# A fitted model's guesses for known or invented materials

Formula & Space group & System & Method & Result \\
\hline
Ta3La3N & Fd-3m & (111) surface & ML-RPBE & adsorption energy of H by RPBE -0.88 eV \\
TbNi2Ge3 & I4/mmm & (114) surface & an ML model of the study of adsorption in HSE06+D4 (starting from r2SCAN's structures) & adsorption energy of H by HSE06+D4 -0.59 eV \\
Pd5AgBe4 & P4/mmm & (101) surface & ML-DFT (r2SCAN) & adsorption energy of H by r2SCAN -0.42 eV \\
Hf$_2$TiN$_3$ & I4/mmm & (001) face & ML-RPBE & adsorption energy of COOH by RPBE -1.05 eV \\
Ag$_2$IrO$_3$ & C2/m & (10$\bar{1}$) face & an ML model of the study of adsorption in HSE06 (starting from r2SCAN's structures) & adsorption energy of OH by HSE06 0.42 eV \\
LiAlSe2 & I-42d & (110) surface & ML-RPBE & adsorption energy of CO by RPBE -0.32 eV \\
Nb$_3$AsCa$_3$ & P6$_3$/m & (10$\bar{1}$0) face & ML-RPBE & adsorption energy of H by RPBE -0.86 eV \\
CrCo$_2$ZnN & P4/mmm & (112) face & ML-DFT (r2SCAN) & adsorption energy of N by r2SCAN -0.93 eV \\
Zr$_2$CoPd$_2$ & C2/m & (110) face & ML-RPBE & adsorption energy of N by RPBE -1.34 eV \\
Y28Ni15Pt12 & R-3m & (10-11) surface & ML-RPBE & adsorption energy of O by RPBE -2.39 eV \\
Nb$_6$Te$_{12}$Mo$_2$SO$_3$ & P3m1 & (10$\bar{1}$0) face & ML-RPBE & adsorption energy of CH3 by RPBE 0.33 eV \\
CrIr$_3$ & Pm$\bar{3}$m & (100) face & ML-DFT (r2SCAN) & adsorption energy of S by r2SCAN -2.81 eV \\
Mg$_4$Pd$_4$Si$_3$ & C2/c & (110) face & ML-RPBE & adsorption energy of CH3 by RPBE 0.54 eV \\
Hf$_4$Al$_6$Ga$_9$Pt$_3$ & P$\bar{3}$ & (21$\bar{3}$0) face & ML-RPBE & adsorption energy of H by RPBE -0.33 eV \\
Co$_3$In$_2$ & P6$_3$/mmc & (0001) face & an ML model of the study of adsorption in HSE06+D4 (starting from r2SCAN's structures) & adsorption energy of H by HSE06+D4 -0.66 eV \\
Li$_3$Co$_4$B$_3$Pb & R3 & (01$\bar{1}$2) face & ML-DFT (r2SCAN) & adsorption energy of CO by r2SCAN -2.40 eV \\
CrSe$_3$O$_{12}$ & P$\bar{1}$ & (110) face & an ML model of the study of adsorption in HSE06 (starting from r2SCAN's structures) & adsorption energy of H by HSE06 -1.61 eV \\
CaTaCoNi12Ir2 & Pmm2 & (001) surface & ML-RPBE & adsorption energy of OH by RPBE -0.87 eV \\
Mg$_4$Ni$_4$RuZn$_3$In$_4$ & P$\bar{4}$3m & (110) face & ML-RPBE & adsorption energy of O by RPBE -0.60 eV \\
Cu$_5$O$_8$ & P2/m & (10$\bar{2}$) face & ML-RPBE & adsorption energy of H by RPBE -1.81 eV \\
Zr3Ge3C5 & P63/mmc & (0001) surface & ML-DFT (r2SCAN) & adsorption energy of OH by r2SCAN -0.35 eV \\
zincblende CaSe & - & (110) face & ML-RPBE & adsorption energy of CO by RPBE -0.20 eV \\
zircon-type YVO$_4$ & - & (100) face & an ML model of the study of adsorption in HSE06+D4 (starting from r2SCAN's structures) & adsorption energy of NH3 by HSE06+D4 -1.11 eV \\
Ca2Mg8In4Cu3 & Pmma & (001) surface & ML-RPBE & adsorption energy of OH by RPBE -1.54 eV \\
ZrTi$_2$O & Cmmm & (021) face & ML-DFT (r2SCAN) & adsorption energy of O by r2SCAN -3.65 eV \\
NaTmTe$_2$ & R$\bar{3}$m & (0001) face & ML-RPBE & adsorption energy of S by RPBE 0.57 eV \\
MnCuSi$_2$ & P2$_1$ & (10$\bar{1}$) face & ML-RPBE & adsorption energy of N by RPBE -0.15 eV \\
ZrMnNbN$_4$ & P$\bar{1}$ & (1$\bar{1}$0) face & an ML model of the study of adsorption in HSE06 (starting from r2SCAN's structures) & adsorption energy of CO by HSE06 -0.83 eV \\
Zr7SiN8 & Fm-3m & (100) surface & ML-RPBE & adsorption energy of H by RPBE -0.48 eV \\
Rb$_4$Au$_6$Se$_3$S$_2$ & P31m & (0001) face & ML-RPBE & adsorption energy of H by RPBE 0.94 eV \\
TaWTe$_4$ & Pmn2$_1$ & (210) face & an ML model of the study of adsorption in HSE06+D4 (starting from r2SCAN's structures) & adsorption energy of OH by HSE06+D4 -0.23 eV \\
Tm$_2$Sc$_3$S$_6$ & C2/m & (010) face & ML-RPBE & adsorption energy of H by RPBE 0.30 eV \\